ML-r2SCAN predicts that rhombohedral FeGaV3Se8 (#160) has a ΔEf of -0.79 eV/atom.